Estimates for ideal, clean interfaces

Within surrogate r2SCAN+rVV10, the zirconium digermanide (001)/mercury polonide (100) interface is found to have a work of separation of 1.06 J/m².